Estimates, from a fitted model

For each compound: ML-estimated Debye temperature [K]; ML-estimated atomic volume Ω [Å³/atom]; ML-estimated Youngs modulus [GPa]
YbRh0.8Fe0.2: 188, 19.5, 81
As6Nd4O24S3: 326, 14.3, 68
Ge4Ir4Li3: 267, 14.5, 147
IrScSi: 389, 15.7, 244
BaGe2Pt2: 206, 21, 85
NaSc2: 296, 29, 36.9
tetragonal C2LaRu2 (I4/mmm): 364, 14.6, 196
GeZrMn: 412, 16.6, 200
La2Mo4Te8: 219, 26, 86
Cd0.02Zn0.98SnSb2 (I-42d): 239, 31, 62
Mg2Sc: 392, 23, 69
Cl5INdRb: 143, 32, 19.0
IrOs3 (Fm-3m): 449, 14.0, 621
RbFeHgSe3: 147, 29, 28.0
Pt0.4Rh0.6: 381, 14.3, 306
LaCu4Al8: 459, 16.0, 162
La2MnMg6: 267, 25, 59
OTi4V2: 430, 14.2, 188
GeRhZr: 360, 16.5, 226
NiSnSr: 233, 25, 66
ScRu3.16Si0.84: 365, 14.7, 250
HfGa0.35Si1.65: 427, 16.4, 222
LiV2F4: 440, 11.4, 79
tetragonal Hf1.81Ni2Pb1.19 (P42/mnm): 268, 17.3, 166